# Surrogate-model predictions for possibly hypothetical materials (not simulated directly)

With ML-HSE06, we obtain for Ba2NdTaO6 (space group No. 12) an electronic permittivity of 4.08.
Calculations on Ni3Hg2Pb (space group Fmm2) with ML-r²SCAN yield an estimated band gap of 0.00 eV.
With ML-r²SCAN, we obtain for Rh5ZnAl4(1 1 1) (space group No. 123) a surface energy of 2.32 J/m2.
Calculations on cubic SrF2 (111)/trigonal CaCd2As2 (0001) with ML-r²SCAN+rVV10 (remark: this method failed a lab check) yield a work of separation of 0.44 J/m².
With ML-r²SCAN+rVV10, we obtain for rhombohedral Bi2Te2Se (0001)/cubic ZnSe (110) (remark: this method failed a lab check) a work of separation of 0.24 J/m².
With ML-r²SCAN+rVV10 with HSE06 band edges, we obtain for the 1L HfSe2/VTe2 interface (remark: this method failed a lab check) an electron barrier of 0.27 eV.
Calculations on K2SrMgCl6 (space group P21/c) with ML-r²SCAN+rVV10 yield a mean electron mass of 0.43 m_e.
Calculations on O migration by the vacancy mechanism in NiO (space group Fm-3m) (charge: -2, path: the easiest) with ML-HSE06 on a learned potential's paths yield a migration barrier of 2.61 eV.
With ML-r²SCAN+rVV10, we obtain for BaLu2O4(2 0 1) (space group No. 12) (from the bulk band edges) an ionization energy of 4.80 eV.
Calculations on Hf7Mg3Zr27N38(11-26) (space group No. 166) with ML-r²SCAN yield a surface energy of 2.05 J/m2.
Calculations on the β-(AlxGa1−x)2O3 (x = 0.125)/β-Al0.25In0.5Ga1.25O3 heterojunction, coherently strained to (−201)-oriented β-Ga2O3 with an ML model of a dielectric-dependent hybrid + SOC (remark: this method failed a lab check) yield an electron barrier from the first layer into the second of -0.22 eV.
Calculations on the (100) surface of La3Ti28In2Re7Pt14 (space group P4mm) with ML-r²SCAN yield a work function of 3.71 eV.